| Compound | Method | Density [g/cm³] |
|---|---|---|
| Al$_{2}$O$_{3}$-MgO-Ta$_{2}$O$_{5}$-Ga$_{2}$O$_{3}$ glass (29.9 mol% Al$_{2}$O$_{3}$, 9.5 mol% Ta$_{2}$O$_{5}$ and 6.6 mol% Ga$_{2}$O$_{3}$, balance MgO) | an ML model of a learned potential | 4.07 |